Estimates only: a machine-learned model predicted what each named method would give, and no value below is a calculation or measurement. Some random noise has been added.

Property: binding energy (energy released when two neutral defects form a neutral pair); system: the first-neighbour pair formed by the Cd-on-Ge substitution and an extra Ta atom between lattice sites in GeO2 (P3121); surrogate HSE06 value: 7.51 eV.
For a single S atom replacing C immediately neighbouring the C interstitial in 4H-SiC, we find the surrogate HSE06 complex binding energy (sum of the two neutral formation energies minus that of the neutral pair) to be 0.9 eV.
For one Ru atom in place of a host W atom next to interstitial W in bulk 2H-WSe2, the neutral-pair binding energy (positive when the pair is more stable than its separate neutral parts) expected from surrogate HSE06 is 2.4 eV.
With surrogate HSE06, the pair binding energy for Ga occupying one Si site and an extra Cl atom between lattice sites on neighbouring sites in HfSiO4 (I41/amd) (remark: all defects neutral) is 2.4 eV.
For the defect-pair binding energy for a single Ga atom replacing In and Hf substituting for In side by side in In2O3 (remark: all defects neutral), the surrogate HSE06 value is -0.05 eV.
Surrogate HSE06 pair binding energy (energy of the isolated neutral defects minus that of the neutral pair) for TiO2 (P42/mnm) containing an interstitial Fe atom and the Ru-on-Ti substitution as nearest neighbours: 2.8 eV.
The value we adopt for the surrogate HSE06 association energy (energy released on pairing, with all species neutral) of As at a site normally held by O adjacent to one Ru atom in an interstitial position in hafnon, HfSiO4 is 5.1 eV.
